Bi2ThS5 (Pnma); ML-HSE06; electronic permittivity: 9.5
GeC6O2N6H8 (C2/m); ML-HSE06; electronic permittivity: 2.58
Hf9Ti2Pd5O32 (P2); ML-r²SCAN; electronic permittivity: 6.59
CaZnSc2GeTe3 (Pc); ML-r²SCAN; electronic permittivity by r2SCAN: 13.2
Cs2EuF5 (C2/m); ML-r²SCAN; electronic permittivity: 2.37
KNaZnAs2O7 (P21/c); ML-r²SCAN and HSE06; electronic permittivity: 2.57
Ga4Co2SbAs3P2 (P-42m); ML-HSE06; electronic permittivity: 14.6
Na3MgCo2O6 (C2); ML-HSE06; electronic permittivity: 4.53
SrCaAcPaO6 (R-3m); ML-r²SCAN; electronic permittivity by r2SCAN: 3.93
Ba4Ga6O12S (I-43m); ML-HSE06; electronic permittivity: 3.03
AuAcP2Se6 (R-3); ML-HSE06, on the structure from r²SCAN+rVV10; electronic permittivity in HSE06: 6.90
SmMoN3 (Pna21); ML-r²SCAN; electronic permittivity by r2SCAN: 11.5
LaBi7O12 (I212121); ML-r²SCAN and HSE06; electronic permittivity: 5.32
Ni3BIO8 (P21); ML-HSE06; electronic permittivity: 3.93
SrCaZnSbP (Cmc21); ML-HSE06, on the structure from r²SCAN+rVV10; electronic permittivity in HSE06: 8.9
MnC6O2H4Br2 (P21); ML-r²SCAN+rVV10 and HSE06; electronic permittivity: 2.97
Na2Li2Ti2MnNiO8 (Imm2); ML-HSE06; electronic permittivity: 4.16
BiF3 (bismuth(III) fluoride) (Cmcm); ML-HSE06; electronic permittivity: 3.27
SrBi2B4O10 (P-1); ML-r²SCAN; electronic permittivity: 3.63
SrNb2TeO9 (P21); ML-HSE06; electronic permittivity: 3.98
AgCuScF6 (C2/c); ML-r²SCAN; electronic permittivity: 2.67
Li2MgBr4 (Pbam); ML-HSE06; electronic permittivity: 3.28
Mg10Zn3Cd2Mo2W3O30 (P-1); ML-r²SCAN+U and HSE06; electronic permittivity: 4.09
Li2SnGe3P6S24 (P2); ML-r²SCAN; electronic permittivity by r2SCAN: 4.93